ML-r²SCAN gives crystalline W3Os/hafnium oxide (remark: a learned potential made the glass) a work of separation with slabs frozen at the interface geometry of 3.0 J/m². ML-r²SCAN gives Ru3Mn/alumina (remark: a learned potential made the glass) a work of separation with slabs frozen at the interface geometry of 1.6 J/m². ML-r²SCAN predicts that CrHf/hafnium oxide, with 4.5 O/nm² at the interface (remark: a learned potential made the glass) has a work of separation with slabs frozen at the interface geometry of 3.6 J/m². ML-r²SCAN predicts that Ba3Au on amorphous HfO2 with 2 O/nm² between them (remark: a learned potential made the glass) has a work of separation with slabs frozen at the interface geometry of 2.5 J/m². ML-r²SCAN predicts that Ca3Y on amorphous HfO2 (remark: a learned potential made the glass) has a work of separation with slabs frozen at the interface geometry of 3.2 J/m². ML-r²SCAN predicts that crystalline Nb3WC4/alumina, with 2 O/nm² at the interface (remark: a learned potential made the glass) has a work of separation with slabs frozen at the interface geometry of 2.4 J/m². ML-r²SCAN gives crystalline Hf3MoC4 on amorphous Al2O3 (remark: a learned potential made the glass) a work of separation with slabs frozen at the interface geometry of 1.5 J/m². ML-r²SCAN predicts that largely disordered BeZn/silica (remark: a learned potential made the glass) has a work of separation with slabs frozen at the interface geometry of 1.2 J/m². ML-r²SCAN predicts that crystalline NbAlN2/zirconia (remark: a learned potential made the glass) has a work of separation with slabs frozen at the interface geometry of 3.1 J/m². ML-r²SCAN gives tungsten/zirconia, with 4.5 O/nm² at the interface (remark: a learned potential made the glass) a work of separation with slabs frozen at the interface geometry of 3.5 J/m². ML-r²SCAN gives Cu3Ag on amorphous Al2O3 with 4.5 O/nm² between them (remark: a learned potential made the glass) a work of separation with slabs frozen at the interface geometry of 2.4 J/m². ML-r²SCAN gives crystalline Ti3IrN4/hafnium oxide (remark: a learned potential made the glass) a work of separation with slabs frozen at the interface geometry of 2.1 J/m². ML-r²SCAN predicts that largely disordered Zr3Ni/zirconia (remark: a learned potential made the glass) has a work of separation with slabs frozen at the interface geometry of 4.3 J/m². ML-r²SCAN predicts that crystalline Ti3MoC4/zirconia (remark: a learned potential made the glass) has a work of separation with slabs frozen at the interface geometry of 1.5 J/m². ML-r²SCAN predicts that crystalline MoSr/zirconia (remark: a learned potential made the glass) has a work of separation with slabs frozen at the interface geometry of 3.2 J/m². ML-r²SCAN predicts that Ga3Sr/hafnium oxide (remark: a learned potential made the glass) has a work of separation with slabs frozen at the interface geometry of 1.8 J/m². ML-r²SCAN gives MgMo/alumina, with 7 O/nm² at the interface (remark: a learned potential made the glass) a work of separation with slabs frozen at the interface geometry of 2.5 J/m². ML-r²SCAN predicts that RhTc on amorphous HfO2 (remark: a learned potential made the glass) has a work of separation with slabs frozen at the interface geometry of 2.1 J/m². ML-r²SCAN predicts that largely disordered RuY on amorphous ZrO2 with 7 O/nm² between them (remark: a learned potential made the glass) has a work of separation with slabs frozen at the interface geometry of 4.0 J/m². ML-r²SCAN gives crystalline Nb3Os/alumina (remark: a learned potential made the glass) a work of separation with slabs frozen at the interface geometry of 3.1 J/m². ML-r²SCAN predicts that AlTl/alumina, with 7 O/nm² at the interface (remark: a learned potential made the glass) has a work of separation with slabs frozen at the interface geometry of 2.8 J/m². ML-r²SCAN gives NbRu/hafnium oxide (remark: a learned potential made the glass) a work of separation with slabs frozen at the interface geometry of 2.8 J/m². ML-r²SCAN gives BaCr/alumina (remark: a learned potential made the glass) a work of separation with slabs frozen at the interface geometry of 2.2 J/m². ML-r²SCAN gives largely disordered manganese/hafnium silicate, with 7 O/nm² at the interface (remark: a learned potential made the glass) a work of separation with slabs frozen at the interface geometry of 1.4 J/m².